This document contains no calculations or measurements, only machine-learned estimates of what each named method would give. Some random noise has been added.

Question: For the Y-on-Mo substitution and an adsorbed O atom side by side in monolayer MoS2, what is the neutral-pair binding energy in ML-estimated HSE06? Answer: 0.8 eV.
Within ML-estimated HSE06, the pair binding strength (energy by which the neutral pair lies below its separate neutral constituents) for one S atom in place of a host N atom in the first coordination shell of Si on the N sublattice in wurtzite GaN comes to 2.3 eV.
For Se on the As sublattice paired with Ga on the B sublattice at nearest-neighbour distance in BAs (F-43m), the ML-estimated HSE06 binding energy (drop in energy from two distant neutral defects to one neutral pair) is 1.1 eV.
The ML-estimated HSE06 functional places the pair dissociation energy (energy needed to split the neutral pair into isolated neutral defects) for one Sr atom in place of a host C atom in the first coordination shell of substitutional Zr on the C site in C at 1.7 eV.
Note that the ML-estimated HSE06 neutral-state binding energy for Sc at an interstitial site adjacent to one Ag atom in place of a host B atom in zinc-blende BAs is 2.43 eV.
ML-estimated HSE06 puts the binding energy (neutral pair relative to its separate neutral parts, positive if bound) for a single H interstitial directly beside the S_O substitutional defect in α-Al2O3 at about -0.09 eV.
Turning to Bi substituting for Ge and interstitial F side by side in quartz-type GeO2, the ML-estimated HSE06 binding energy (cost of moving the two defects far apart, all species neutral) amounts to 3.9 eV.
The ML-estimated HSE06 prediction for the defect binding energy (pair and separate parts all uncharged, positive means bound) of As occupying one Se site adjacent to a single C atom replacing Se in monolayer MoSe2 is about 1.33 eV.
System: the nearest-neighbour configuration of the Bi-on-S substitution and a single Na adatom in monolayer MoS2; functional: ML-estimated HSE06; pair stabilization energy (energy saved by combining two neutral defects into a neutral complex): about 1.7 eV.
